Machine-learning estimates, not calculations

estimated r2SCAN+rVV10 gives RuP$_2$(001) with a ZrTe$_2$(0001) overlayer (remark: this method failed a lab check: work of separation) a work of separation of 0.82 J/m².

estimated r2SCAN+rVV10 gives TaAs$_2$(10$\bar{1}$) with a ZrTe$_2$(0001) overlayer a work of separation of 0.33 J/m².

estimated r2SCAN+rVV10 predicts that Al$_3$Sc(111) deposited on antifluorite-structured Na$_2$O(111) (remark: this method failed a lab check: a work of adhesion's change between two substrates) has a work of separation of 0.45 J/m².

estimated r2SCAN+rVV10 gives Pm-3n V3Sn(110) on F-43m InAs(110) (remark: this method failed a lab check: work of separation) a work of separation of 3.27 J/m².